Estimates, from a fitted model

For each compound: ML-estimated direct bandgap [eV]; ML-estimated fundamental band gap [electron volts]
AgBiCl4 = 3.62 2.96
TeFeCl = 1.40 1.24
KInO2 = 4.38 3.81
Li5Pd2H9 = 2.96 2.14
Li2Sn2Sb2Te5S = 0.76 0.67
Sr2NbBiO6 = 3.34 2.88
Ga1.38Bi0.62S3 = 2.53 1.87
BiPIr = 0.91 0.56
Ca3Fe2O6 = 2.50 2.15
Ca0.98Mn0.992Co0.0009Mg0.0211Fe0.006C2O6 = 4.81 4.71
Hg0.2Ca0.8Br2 = 4.49 4.27
Ba2Sm6NbSbS15 = 2.07 1.85
Cd0.92Cu0.08O = 1.74 2.28
CsAuCl4 = 3.00 2.43
SrSi12 = 0.98 0.61
P63mc Al4GeO4 = 3.32 3.10
Bi2Ge0.78O5Si0.22 = 3.92 3.44
ScZn2SiGeP5 = 1.77 1.52
Nb0.1Cr0.9S2 = 1.11 0.92
SrTm3Tl3S7 = 2.88 2.17
Ni0.89Sc0.11WO4 = 3.11 3.01
CaSe0.02S0.98 = 5.07 4.48
PbCd6Te10 = 1.01 0.81
Ce2C6BrCl6N9 = 3.52 3.82